Machine-learning estimates, not calculations

According to ML-estimated HSE06, the C_O-Sr_Hf pair in HfZrO4 [Pc] (an ordered alloy) (remark: shallow levels aren't counted) has a -1/-2 thermodynamic level (from VBM) of 3.5 eV.